# Approximate values from a learned model for known or invented materials

Crystal	Space group	Method	Plasma frequency ωp [eV]
AgCr₃Ir₃Mn₉	P2/m, No. 10	ML-r²SCAN	2.71
Sn8V2Ir	C2/m	ML-r²SCAN	2.27
Y3Te2S	I4/mmm	ML-r2SCAN+rVV10	3.94
Ba₂RhSi	R3m, No. 160	ML-r2SCAN+rVV10	3.12
GaNiPt₆	P4/mmm, No. 123	ML-r²SCAN	4.58
Hf6Mn4CoIr7	R32	ML-r²SCAN	2.13
Mo5Cr3	Im-3m	ML-r²SCAN	5.76
AlGa₃Ti₅	P6₃/mcm, No. 193	ML-r²SCAN	2.38